Machine-learning estimates, not calculations

We ran surrogate HSE06 on Ge on Ga's site next to interstitial C in wurtzite GaN in P63mc and found that its binding energy Eb (energy released on pairing) for Ge_Ga^{+} + C_i^{+} ⇌ (Ge_Ga–C_i)^{2+} is -0.57 eV.
We ran surrogate r2SCAN on Pd diffusing interstitially in AlAs (q=+1) and found that its migration barrier is 0.36 eV.
When a complex of P on a lattice site and Ag on a lattice site in Si is calculated with ML-predicted HSE06, the binding energy Eb (energy released on pairing) for Ag_Si^{-} + P_Si^{+} ⇌ (Ag_Si–P_Si)^{0} is 1.16 eV.
When a complex of Mn at an interstitial site and H at an interstitial site in 4H-CSi is calculated with ML-estimated HSE06 (remark: shallow levels aren't counted), the transition level ε(+/0) measured from the VBM is 1.69 eV.
We ran ML-HSE06 on a complex of a Sb substitutional on Zn and a Mg substitutional on Zn in OZn (remark: shallow levels aren't counted) and found that its transition level ε(3+/2+) measured from the VBM is 1.49 eV.
When a complex of a C substitutional on Sn and a C substitutional on O in rutile O2Sn in P42/mnm is calculated with surrogate HSE06 (remark: shallow levels aren't counted), the transition level ε(4+/2+) measured down from the CBM is 1.11 eV.
When Re on Al's site next to Te on N's site in wurtzite AlN in P63mc is calculated with ML-HSE06, the binding energy Eb (energy released on pairing) for Re_Al^{-} + Te_N^{+} ⇌ (Re_Al–Te_N)^{0} is 1.63 eV.
When As diffusing interstitially in θ-Al2O3 in C2/m (q=+1) is calculated with ML-estimated r2SCAN, the migration barrier is 0.41 eV.
When As on O's site next to Si on O's site in β-Ga2O3 in C2/m is calculated with ML-HSE06 (remark: shallow levels aren't counted), the transition level ε(3+/+) measured from the VBM is 2.28 eV.
When a complex of N at an interstitial site and a N substitutional on O in o-HfO2 in Pca21 is calculated with ML-estimated HSE06, the binding energy Eb (energy released on pairing) for N_O^{2+} + N_i^{2+} ⇌ (N_O–N_i)^{4+} is 1.32 eV.
We ran surrogate HSE06 on Sn on Ge's site next to interstitial Li in zinc-blende SiGe in F-43m (an ordered alloy) and found that its binding energy Eb (energy released on pairing) for Sn_Ge^{0} + Li_i^{+} ⇌ (Sn_Ge–Li_i)^{+} is 0.09 eV.
We ran ML-predicted HSE06 on a complex of a vacancy on the O sublattice and a Sn substitutional on Si in α-quartz O2Si and found that its binding energy Eb (energy released on pairing) for Sn_Si^{-} + V_O^{0} ⇌ (Sn_Si–V_O)^{-} is 1.89 eV.
We ran ML-predicted HSE06 on a complex of a F substitutional on P and a Be substitutional on In in InP and found that its binding energy Eb (energy released on pairing) for neutral defects is 1.8 eV.
We ran ML-predicted HSE06 on interstitial C next to interstitial F in zinc-blende GaAs in F-43m and found that its binding energy Eb (energy released on pairing) for C_i^{+} + F_i^{-} ⇌ (C_i–F_i)^{0} is 1.07 eV.
We ran ML-predicted HSE06 on interstitial Cu next to interstitial O in monoclinic ZrO2 in P21/c and found that its binding energy Eb (energy released on pairing) for Fermi level in the middle of the gap is 1.05 eV.
When B migration by the interstitial mechanism in Si2N2O in Cmc21 (orthorhombic, charge +1) is calculated with ML-predicted r2SCAN, the migration barrier is 1.6 eV.
When Ca diffusing interstitially in rhombohedral LiO3Ta in R3c (q=+2) is calculated with ML-r2SCAN, the migration barrier is 1.75 eV.
We ran estimated HSE06 on a complex of H at an interstitial site and a Ta substitutional on Ge in tetragonal GeO2 and found that its binding energy Eb (energy released on pairing) for Ta_Ge^{+} + H_i^{+} ⇌ (Ta_Ge–H_i)^{2+} is -0.3 eV.
When a complex of Be at an interstitial site and an As substitutional on Si in beta-N4Si3 in P63/m is calculated with ML-predicted HSE06, the binding energy Eb (energy released on pairing) for Fermi level at the conduction band minimum is 1.34 eV.
When a complex of K at an interstitial site and a Zn substitutional on Y in cubic O3Y2 is calculated with ML-HSE06, the binding energy Eb (energy released on pairing) for Zn_Y^{-} + K_i^{+} ⇌ (Zn_Y–K_i)^{0} is 0.94 eV.